Surrogate-model predictions

According to ML-estimated r²SCAN+rVV10, Pnma Cr3C(010) on Pm-3m MgAg(110) has a work per unit area to separate the interface into two free surfaces of 3.37 J/m². According to ML-estimated r²SCAN+rVV10, Fm-3m NdTe(100) on P63/mmc Co(10-10) has a work per unit area to separate the interface into two free surfaces of 2.08 J/m². According to ML-estimated r²SCAN+rVV10, MoGe$_{2}$(001) [Pnma] covered by WB(001) [I4$_{1}$/amd] has a work per unit area to separate the interface into two free surfaces of 3.43 J/m². At the ML-estimated r²SCAN+rVV10 level, HgIn(11-20) [R-3m] covered by Cu(111) [Fm-3m] shows a work per unit area to separate the interface into two free surfaces of 1.95 J/m². At the ML-estimated r²SCAN+rVV10 level, HfSiO$_{4}$(100) with a Ce(001) overlayer (remark: this method failed a lab check: a work of adhesion's change between two substrates) shows a reversible work per unit area to separate the interface into two free surfaces of 1.48 J/m². According to ML-estimated r²SCAN+rVV10, P63/mcm Ti5Si3(0001) on C2/m NbSb2(10-1) has a work per unit area to separate the interface into two free surfaces of 2.34 J/m². At the ML-estimated r²SCAN+rVV10 level, Sb(0001) [R-3m] covered by Ta$_{2}$GaC(0001) [P6$_{3}$/mmc] shows a work per unit area to separate the interface into two free surfaces of 1.92 J/m². At the ML-estimated r²SCAN+rVV10 level, B$_{6}$As(01-12) [R-3m] covered by MoS$_{2}$(0001) [R3m] shows a work per unit area to separate the interface into two free surfaces of 1.11 J/m². According to ML-estimated r²SCAN+rVV10, Fm-3m Co(111) on P6/mmm YB2(10-11) has a work per unit area to separate the interface into two free surfaces of 3.1 J/m². At the ML-estimated r²SCAN+rVV10 level, In(110) [I4/mmm] covered by Pt$_{2}$Ge(10-11) [P-62m] shows a work per unit area to separate the interface into two free surfaces of 2.48 J/m². At the ML-estimated r²SCAN+rVV10 level, I4/mmm Pt2Si(100) on P63/mmc Hf(10-11) shows a work per unit area to separate the interface into two free surfaces of 4.59 J/m². According to ML-estimated r²SCAN+rVV10, FeAl$_{6}$(100) [Cmcm] covered by TiAlN$_{2}$(110) [P4/mmm] [rock salt (100)] has a work per unit area to separate the interface into two free surfaces of 1.77 J/m². According to ML-estimated r²SCAN+rVV10, Al$_{2}$O$_{3}$(11-23) [R-3c] covered by Ti$_{3}$AlC$_{2}$(0001) [P6$_{3}$/mmc] (remark: this method failed a lab check: work of separation) has a work per unit area to separate the interface into two free surfaces of 2.61 J/m². According to ML-estimated r²SCAN+rVV10, Ba$_{3}$GeO(010) [Pnma] covered by NaMgF$_{3}$(101) [Pnma] has a work per unit area to separate the interface into two free surfaces of 0.88 J/m². According to ML-estimated r²SCAN+rVV10, Cs$_{2}$ZrCl$_{6}$(110) [Fm-3m] covered by TaN(11-20) [P-6m2] (remark: this method failed a lab check: work of separation) has a work per unit area to separate the interface into two free surfaces of 0.66 J/m². According to ML-estimated r²SCAN+rVV10, CrB$_{4}$(101) [Pnnm] covered by Zr$_{3}$Ge(100) [P4$_{2}$/n] has a work per unit area to separate the interface into two free surfaces of 3.83 J/m². According to ML-estimated r²SCAN+rVV10, NaBr(110) [Fm-3m] covered by SrNbO$_{3}$(100) [Pnma] (remark: this method failed a lab check: work of separation) has a work per unit area to separate the interface into two free surfaces of 1.06 J/m². According to ML-estimated r²SCAN+rVV10, TmMg(110) [Pm-3m] covered by NiSi(011) [Pnma] has a work per unit area to separate the interface into two free surfaces of 3.46 J/m². According to ML-estimated r²SCAN+rVV10, KCl(110) [Fm-3m] covered by ZrMo$_{2}$(110) [Fd-3m] (remark: this method failed a lab check: work of separation) has a work per unit area to separate the interface into two free surfaces of 0.79 J/m². According to ML-estimated r²SCAN+rVV10, SnF$_{3}$(110) [Fm-3m] covered by PtAs$_{2}$(110) [Pa-3] has a work per unit area to separate the interface into two free surfaces of 0.63 J/m². According to ML-estimated r²SCAN+rVV10, Pnma LaAsTe(001) on P21/c As2S3(010) has a work per unit area to separate the interface into two free surfaces of 0.46 J/m². At the ML-estimated r²SCAN+rVV10 level, Ta$_{2}$AlC(0001) [P6$_{3}$/mmc] covered by YSe(100) [Fm-3m] shows a work per unit area to separate the interface into two free surfaces of 2.14 J/m². At the ML-estimated r²SCAN+rVV10 level, Al-terminated AlB$_{2}$(0001) with a Nb(110) overlayer (remark: this method has passed no lab check, and failed one on pairs that react) shows a reversible work per unit area to separate the interface into two free surfaces of 4.14 J/m². According to ML-estimated r²SCAN+rVV10, YbHg(100) [Pm-3m] covered by Pd$_{7}$Se$_{4}$(010) [P2$_{1}$2$_{1}$2] has a work per unit area to separate the interface into two free surfaces of 3.06 J/m². According to ML-estimated r²SCAN+rVV10, Co$_{2}$MnSn(111) [Fm-3m] covered by PdCoO$_{2}$(01-15) [R-3m] has a work per unit area to separate the interface into two free surfaces of 3.71 J/m². At the ML-estimated r²SCAN+rVV10 level, K$_{2}$Se(110) [Fm-3m] covered by CuCl(100) [F-43m] shows a work per unit area to separate the interface into two free surfaces of 0.81 J/m². According to ML-estimated r²SCAN+rVV10, R32 Ni3S2(10-11) on Cmcm Pd3Te2(110) has a work per unit area to separate the interface into two free surfaces of 1.22 J/m². According to ML-estimated r²SCAN+rVV10, rutile-type SiO$_{2}$(100) with a Cu(001) overlayer (remark: this method failed a lab check: a work of adhesion's change between two substrates) has a reversible work per unit area to separate the interface into two free surfaces of 0.46 J/m². According to ML-estimated r²SCAN+rVV10, Lu$_{2}$WO$_{6}$(001) [P2/c] covered by LaNi$_{2}$(110) [Fd-3m] (remark: this method failed a lab check: work of separation) has a work per unit area to separate the interface into two free surfaces of 2.36 J/m². At the ML-estimated r²SCAN+rVV10 level, Cu$_{2}$MgSiSe$_{4}$(110) [Pmn2$_{1}$] covered by Pd$_{7}$Se$_{4}$(110) [P2$_{1}$2$_{1}$2] (remark: this method failed a lab check: work of separation) shows a work per unit area to separate the interface into two free surfaces of 0.97 J/m². At the ML-estimated r²SCAN+rVV10 level, CuGaO$_{2}$(01-12) [R-3m] covered by CdTe(100) [F-43m] shows a work per unit area to separate the interface into two free surfaces of 0.41 J/m². According to ML-estimated r²SCAN+rVV10, Pm(0001) [P6$_{3}$/mmc] covered by Bi(0001) [R-3m] has a work per unit area to separate the interface into two free surfaces of 1.76 J/m².